Estimates from a network trained on simulations for possibly hypothetical materials (not simulated directly):

With ML-r2SCAN+rVV10, we obtain for the monolayer SnSe2/VN (100) interface an unrelaxed work of adhesion of 0.9 J m⁻².

With ML-r2SCAN+rVV10, we obtain for the monolayer Sb2Te3/NiSi2 (110) interface an unrelaxed work of adhesion of 0.6 J m⁻².

With ML-r2SCAN+rVV10, we obtain for the monolayer WSi2N4/VSe2 interface an unrelaxed work of adhesion of 0.3 J m⁻².

Calculations on the monolayer InSe/Tl (0001) interface with ML-r2SCAN+rVV10 yield an unrelaxed work of adhesion of 0.4 J m⁻².